{"compound": "BaTi5O11", "space_group": "P21/c", "system": "Nb on Ti's site", "method": "an ML model of the study of a defect (r2SCAN, against HSE06's band edges)", "remark": "further charges may be stable", "E_f(defect) at EF = (EV + EC)/2 for the most favorable chemical potentials [eV]": -0.82}
{"compound": "Pr₃NS₃", "space_group": "Pnma, no. 62", "system": "vacant S site (Va(S)), in the growth that favours it most", "method": "ML-r2SCAN with HSE06 band edges", "remark": "further charges may be stable", "formation energy (EF = Eg/2) [eV]": -0.63}
{"compound": "ordered Ga₀.₅Al₀.₅As", "space_group": "R3m, no. 160", "system": "Mg on the Al site (Mg(Al)), in the growth that favours it most", "method": "ML-r2SCAN+rVV10 with HSE06 band edges", "remark": "further charges may be stable", "formation energy (EF = Eg/2) [eV]": 0.35}
{"compound": "Mg2Mo3O8", "space_group": "P63mc", "system": "Li on Mg's site, in the growth that favours it most", "method": "ML-r2SCAN with HSE06 band edges", "remark": "further charges may be stable", "formation energy (EF = Eg/2) [eV]": 0.55}